Machine-learning estimates, not calculations

Within surrogate r2SCAN+rVV10, tetragonal TiAl₃(001) grown on hexagonal WC(101̄0) is found to have a work of interfacial separation of 4.46 J/m².
Within surrogate r2SCAN+rVV10, the interface between Ir(111) and ReO₃(110) (remark: this method has passed no lab check, and failed one on pairs that react) is found to have a work of separation (WoS) of 0.91 J/m².
Within surrogate r2SCAN+rVV10, Ag(001) on VSi-ended V3Si(001) (A15 structure) (remark: this method has passed no lab check, and failed one on pairs that react) is found to have a work of separation (WoS) of 2.58 J/m².
cubic RuAl(100) grown on rhombohedral Ni₃C(112̄3) was studied in surrogate r2SCAN+rVV10, where its work of interfacial separation equals 4.77 J/m².
Within surrogate r2SCAN+rVV10, cubic Cu₃Au(100) grown on orthorhombic Bi₂TeO₆(010) (remark: this method failed a lab check: work of separation) is found to have a work of interfacial separation of 1.97 J/m².
delafossite PtCoO₂(0001) grown on cubic PrB₆(111) was studied in surrogate r2SCAN+rVV10, where its work of interfacial separation equals 4.81 J/m².
Within surrogate r2SCAN+rVV10, Pm-3m SrTiO3(110) on P42/mnm CoF2(100) is found to have a work of interfacial separation of 1.86 J/m².
Within surrogate r2SCAN+rVV10, cubic TlBr(110) grown on trigonal CaMg₂Sb₂(0001) is found to have a work of interfacial separation of 0.62 J/m².
Cmcm LaRh(010) on P63/mmc Re(10-10) was studied in surrogate r2SCAN+rVV10, where its work of interfacial separation equals 2.93 J/m².
hexagonal NbAu₂(112̄0) grown on tetragonal ZrSiS(001) was studied in surrogate r2SCAN+rVV10, where its work of interfacial separation equals 1.37 J/m².
Within surrogate r2SCAN+rVV10, hexagonal Ti₃Se₄(101̄0) grown on orthorhombic Si₂N₂O(100) (remark: this method failed a lab check: work of separation) is found to have a work of interfacial separation of 1.79 J/m².
Within surrogate r2SCAN+rVV10, γ′-Cu₃Al(100) grown on tetragonal Mo₅Si₃(110) is found to have a work of interfacial separation of 3.48 J/m².
hexagonal Ti₂InN(0001) grown on fcc Al(100) was studied in surrogate r2SCAN+rVV10, where its work of interfacial separation equals 4.1 J/m².
cubic Ba₂MgWO₆(100) grown on cubic GaP(100) was studied in surrogate r2SCAN+rVV10, where its work of interfacial separation equals 1.54 J/m².
MAX-phase Ti₂AlN(0001) grown on monoclinic Ta₆S(100) was studied in surrogate r2SCAN+rVV10, where its work of interfacial separation equals 4.09 J/m².
monoclinic TaSe₃(001) grown on C15 MgCu₂(110) was studied in surrogate r2SCAN+rVV10, where its work of interfacial separation equals 1.64 J/m².
Within surrogate r2SCAN+rVV10, F-43m ScNiSb(110) on Pm-3m SrZrO3(100) is found to have a work of interfacial separation of 1.75 J/m².
Within surrogate r2SCAN+rVV10, hexagonal AlB₂(101̄1) grown on fcc Ag(110) is found to have a work of interfacial separation of 1.87 J/m².
cubic Sc₃InN(100) grown on cubic YP(100) was studied in surrogate r2SCAN+rVV10, where its work of interfacial separation equals 1.51 J/m².
Within surrogate r2SCAN+rVV10, MAX-phase Ti₂GaN(0001) grown on bcc Cr(100) is found to have a work of interfacial separation of 3.62 J/m².
Within surrogate r2SCAN+rVV10, fcc Pb(100) grown on TiO₂(100) (P4₂/mnm) (remark: this method failed a lab check: work of separation) is found to have a work of interfacial separation of 0.42 J/m².
Within surrogate r2SCAN+rVV10, cubic TiN(100) grown on rock-salt PaN(111) is found to have a work of interfacial separation of 2.83 J/m².
Within surrogate r2SCAN+rVV10, cubic ScPt₃(100) grown on tetragonal SrNb₄O₆(001) is found to have a work of interfacial separation of 2.4 J/m².
the interface between Be(0001) and B-terminated VB₂(0001) was studied in surrogate r2SCAN+rVV10 (remark: this method has passed no lab check, and failed one on pairs that react), where its work of separation (WoS) equals 3.27 J/m².